These calculated values have been blurred a little, so none is exact.

Property: Schottky barrier to the valence band; system: a Mg/ZnSe(110) stack (remark: this method failed a lab check: a barrier's change between two contacts on one III–V crystal; this method failed a lab check: a barrier's change between two nitrides or other such compounds on Si or Ge); approximate r2SCAN with HSE06 band edges value: 1.7 eV.
We consider a PtGe/Si(001) stack, for which the approximate r2SCAN with HSE06 band edges Schottky barrier to the valence band is about 0.17 eV.
When NiSb on InGaP2(110) (remark: this method failed a lab check: a barrier's change between two contacts on one III–V crystal; this method failed a lab check: a barrier's change between two nitrides or other such compounds on Si or Ge) is treated with approximate r2SCAN with HSE06 band edges, the Schottky barrier to the valence band is 1.6 eV.
Question: For a Hf<sub>2</sub>Si/Si(001) stack, with interfacial Ge (remark: this method failed its lab check), what is the Schottky barrier to the valence band in approximate r2SCAN with HSE06 band edges? Answer: 1.1 eV.
The approximate r2SCAN+rVV10 with HSE06 band edges value of the Schottky barrier to the valence band for AlSb(110) (F-43m) covered by Ni(110) (Fm-3m) (remark: this method failed a lab check: a barrier's change between two metals on one substrate) is 0.43 eV.
Next is a HfPd<sub>3</sub>/AlP(001) stack (remark: this method failed its lab check), where approximate r2SCAN with HSE06 band edges puts the Schottky barrier to the valence band at about 1.61 eV.
For a system consisting of P63/mmc Tc(0001) on R-3m Bi2GeTe4(0001) (remark: this method failed a lab check: a barrier's change between two metals on one substrate), the approximate r2SCAN+rVV10 with HSE06 band edges Schottky barrier to the valence band is 1.38 eV.
The Schottky barrier to the valence band that approximate r2SCAN with HSE06 band edges assigns to a Tb/GaN(10-10) stack (remark: this method failed its lab check; 4f levels left out) is about 2.02 eV.
The Schottky barrier to the valence band obtained with approximate r2SCAN+rVV10 with HSE06 band edges for I4/mmm Y2BiO2(101) on P-3m1 MgAl2C2(0001) (remark: this method failed a lab check: a barrier's change between two metals on one substrate) is 1.7 eV.
When Ag<sub>2</sub>SiS<sub>3</sub>(001) (P2<sub>1</sub>/c) covered by Ta(100) (Im-3m) (remark: this method failed a lab check: a barrier's change between two metals on one substrate) is treated with approximate r2SCAN+rVV10 with HSE06 band edges, the Schottky barrier to the valence band is 1.63 eV.
Our approximate r2SCAN+rVV10 with HSE06 band edges estimate of the Schottky barrier to the valence band for InGa<sub>3</sub>N<sub>4</sub>(010) (Cm) [wurtzite (11-20)] covered by Al(110) (Fm-3m) (remark: this method failed a lab check: a barrier's change between two metals on one substrate) is about 1.86 eV.
Turning to an Au<sub>2</sub>Pb/GaN(0001) stack (remark: this method failed its lab check), the approximate r2SCAN with HSE06 band edges Schottky barrier to the valence band amounts to about 2.25 eV.
In approximate r2SCAN with HSE06 band edges, the Schottky barrier to the valence band associated with a La<sub>5</sub>Si<sub>3</sub>/BeTe(001) stack (remark: this method failed its lab check) is 1.47 eV.
